Learned estimates of DFT results for real and hypothetical materials:

- LiSn2Te3 [P-3m1]: ML-HSE06 predicted energy band gap 0.00 eV
- K0.5Na0.5TaO3/K0.5Ag0.5Ta0.25Nb0.75O3 heterojunction on KTaO3(001): an ML model of a dielectric-dependent hybrid + SOC (remark: this method failed a lab check) valence-band offset (K0.5Na0.5TaO3 minus K0.5Ag0.5Ta0.25Nb0.75O3) -0.41 eV
- K3Ta3O6(CoO3)2 [P-62m]: ML-r²SCAN r2SCAN-calculated ε_inf 5.42
- In6S7 [P2_1/m, No. 11], F(S): ML-r2SCAN with HSE06 band edges (remark: further charges may be stable) (+1/0) donor level above the valence band 0.74 eV